Properties predicted by machine learning for real and hypothetical materials (not simulated directly):

Formula & Space group & Functional & Result \\
\hline
hexagonal WMn$_{3}$ & P6$_{3}$/mmc & ML-r2SCAN meta-GGA & mean linear CTE at 300 K 10.0 ppm/K \\
orthorhombic PCu$_{3}$ & Cmmm & ML-r2SCAN meta-GGA & mean linear CTE at 300 K 18.3 ppm/K \\
Y4PdSn8 & Pmm2 & ML-r2SCAN, quasi-harmonic to first order & α$_{V}$/3 at 300 K (r2SCAN) 13.3 ppm/K \\
trigonal Ni$_{3}$Po & P-3 & ML-r2SCAN, quasi-harmonic to first order & α$_{V}$/3 at 300 K (r2SCAN) 17.5 ppm/K \\
tetragonal CaPtN & P4$_{2}$/mmc & ML-r2SCAN, quasi-harmonic to first order & α$_{V}$/3 at 300 K (r2SCAN) 9.3 ppm/K \\
SrIr2Si2 & I4/mmm & ML-r2SCAN meta-GGA & mean linear CTE at 300 K 8.7 ppm/K \\
orthorhombic As$_{3}$RuO$_{7}$ & Cmc2$_{1}$ & ML-r2SCAN meta-GGA & mean linear CTE at 300 K 9.4 ppm/K \\
monoclinic KVIn$_{2}$O$_{5}$ & C2/c & ML-r2SCAN meta-GGA & mean linear CTE at 300 K 9.6 ppm/K \\